compound	space group	system	functional	remark	result
CaMg2N2(0001) [P-3m1] on top of BaTiO3(100) [Amm2]	-	-	ML-r2SCAN+rVV10 with HSE06 band edges	-	valence offset (film less substrate) 2.0 eV
CdAlSe2Cl	Pnma	(201) surface	ML-r2SCAN+rVV10	-	surface energy 0.4 J/m2
VNbSmSb2S3	P63/m	(0001) facet	ML-r2SCAN+rVV10	-	surface energy 0.7 J/m2
AlGaP (Al content 68.75%)/InAlP (In content 18.75%) on GaAs(110)	-	-	ML-HSE06 + spin-orbit coupling	this method failed a lab check	electron barrier from the first layer into the second 0.0 eV
In7Mg12Ba2	P-6	(10-10) facet	an ML model of the study of adsorption in HSE06+D4 (starting from r2SCAN's structures)	-	adsorption energy of H by HSE06+D4 -0.5 eV
La2NBr3	Ibam	(1 1 0) facet, from the bulk band edges	ML-r²SCAN	-	ionization potential 6.2 eV
Fd-3m Si(100) on P21 Te2O5(001)	-	-	ML-r2SCAN+rVV10 with HSE06 band edges	-	valence offset (film less substrate) 2.3 eV
Cd0.3125Mg0.6875S0.5625Te0.4375/Hg0.5625Cd0.4375Se on CdTe(001)	-	-	ML-HSE06 + spin-orbit coupling	this method failed a lab check	electron barrier from the first layer into the second -1.5 eV